Surrogate-model predictions

Crystal & Method & Remark & Result \\
\hline
R-3m Y2C(0001) on Fm-3m NbC(100) & ML-predicted r²SCAN+rVV10 & - & ideal work of separation (W_sep) 2.68 J/m2 \\
Ga(010)/Co-terminated CoSi(111) & ML-predicted r²SCAN+rVV10 & this method has passed no lab check, and failed one on pairs that react & separation work 2.48 J/m2 \\
cubic HoTl(110)/rhombohedral RbLaS2(10-14) interface & ML-predicted r²SCAN+rVV10 & this method failed a lab check: work of separation & ideal work of separation (W_sep) 0.82 J/m2 \\
Ir(001)/NiSi2(110) & ML-predicted r²SCAN+rVV10 & this method has passed no lab check, and failed one on pairs that react & separation work 4.86 J/m2 \\
P-6m2 ZrTe(10-10) on P63/mmc Cd(10-10) & ML-predicted r²SCAN+rVV10 & - & ideal work of separation (W_sep) 0.63 J/m2 \\
Fe(110)/MgO(110) & ML-predicted r²SCAN+rVV10 & this method failed a lab check: a work of adhesion's change between two substrates & separation work 2.11 J/m2 \\
rhombohedral PtTe(0001)/cubic CoSi(111) interface & ML-predicted r²SCAN+rVV10 & - & ideal work of separation (W_sep) 1.79 J/m2 \\
fcc Ac(111)/fcc Pt(110) interface & ML-predicted r²SCAN+rVV10 & - & ideal work of separation (W_sep) 4.74 J/m2 \\
P4/nmm Ta2Se(001) on I-42d AgGaSe2(110) & ML-predicted r²SCAN+rVV10 & this method failed a lab check: work of separation & ideal work of separation (W_sep) 0.35 J/m2 \\
Pm-3m ErMg(100) on I-42d AgAlTe2(110) & ML-predicted r²SCAN+rVV10 & this method failed a lab check: work of separation & ideal work of separation (W_sep) 2.13 J/m2 \\
monoclinic Pd5B2(201)/orthorhombic Ag3Sn(100) interface & ML-predicted r²SCAN+rVV10 & - & ideal work of separation (W_sep) 2.48 J/m2 \\
cubic ZrC(100)/cubic Ca3SnO(100) interface & ML-predicted r²SCAN+rVV10 & this method failed a lab check: work of separation & ideal work of separation (W_sep) 1.24 J/m2 \\
tetragonal Sn(100)/spinel Co3O4(111) interface & ML-predicted r²SCAN+rVV10 & this method failed a lab check: work of separation & ideal work of separation (W_sep) 2.14 J/m2 \\
cubic HfW2(100)/orthorhombic V2C(110) interface & ML-predicted r²SCAN+rVV10 & - & ideal work of separation (W_sep) 5.51 J/m2 \\
I41/amd TaBO4(110) on P2/c ScTaO4(010) & ML-predicted r²SCAN+rVV10 & - & ideal work of separation (W_sep) 1.33 J/m2 \\
cubic Sc3InN(110)/CdSb-type ZnAs(010) interface & ML-predicted r²SCAN+rVV10 & this method failed a lab check: work of separation & ideal work of separation (W_sep) 2.23 J/m2 \\
AuCu3-type TmIn3(100)/fcc Cu(111) interface & ML-predicted r²SCAN+rVV10 & - & ideal work of separation (W_sep) 2.48 J/m2 \\
orthorhombic YSi(010)/cubic SrTiO3(110) interface & ML-predicted r²SCAN+rVV10 & this method failed a lab check: work of separation & ideal work of separation (W_sep) 1.44 J/m2 \\
hexagonal Co(10-10)/hexagonal MoS2(0001) interface & ML-predicted r²SCAN+rVV10 & this method failed a lab check: work of separation & ideal work of separation (W_sep) 1.15 J/m2 \\
P-62m TaN(10-11) on Pm-3m SrTiO3(110) & ML-predicted r²SCAN+rVV10 & this method failed a lab check: work of separation & ideal work of separation (W_sep) 2.26 J/m2 \\
Pnma Cr3C2(001) on Imm2 Cu2GeTe3(010) & ML-predicted r²SCAN+rVV10 & - & ideal work of separation (W_sep) 2.21 J/m2 \\
I4/mmm TiAl3(001) on I4/mmm VNi3(101) & ML-predicted r²SCAN+rVV10 & - & ideal work of separation (W_sep) 4.72 J/m2 \\
CrB-type TaB(111)/D03 Fe3Al(111) interface & ML-predicted r²SCAN+rVV10 & - & ideal work of separation (W_sep) 4.45 J/m2 \\
orthorhombic Na2PtO2(011)/monoclinic GdNbO4(010) interface & ML-predicted r²SCAN+rVV10 & - & ideal work of separation (W_sep) 0.61 J/m2 \\